Values estimated by a neural network (not simulated directly)

ML-HSE06 with spin–orbit coupling predicts that Si0.9375Ge0.0625/Si on Si0.75Sn0.25(110) has a predicted band gap of Si of 0.68 eV.